# Predictions of a model fitted to DFT for possibly hypothetical materials

We ran ML-r2SCAN meta-GGA on Ga0.13Si0.25Te0.36Se0.26 glass (remark: a learned potential made the glass) and found that its static dielectric constant is 10.0.

When silicon hafnium oxynitride glass (Hf/(Si+Hf) = 0.32, N/(N+O) = 0.34) is calculated with ML-r2SCAN meta-GGA (remark: a learned potential made the glass), the static dielectric constant is 9.5.

When amorphous Te75Pb25 oxide is calculated with ML-r2SCAN meta-GGA (remark: a learned potential made the glass), the static dielectric constant is 22.9.

We ran ML-r2SCAN meta-GGA on amorphous Si41Al32B27 oxide (remark: a learned potential made the glass) and found that its static dielectric constant is 4.65.